Surrogate-model predictions

When P-4m2 InGaAs2(100) [zincblende (110)] on Pnma CaSnO3(001) is calculated with ML-r²SCAN+rVV10, the work of interfacial separation is 1.2 J/m2.
When P21/m ZrTe3(001) on Pm-3m ScRh3(100) is calculated with ML-r²SCAN+rVV10, the work of interfacial separation is 2.2 J/m2.
We ran ML-r²SCAN+rVV10 on Co(100) (Fm-3m) grown on LaRh(111) (Cmcm) and found that its work of interfacial separation is 2.9 J/m2.
When Al(111) (Fm-3m) grown on MgPd(111) (Pm-3m) is calculated with ML-r²SCAN+rVV10, the work of interfacial separation is 3 J/m2.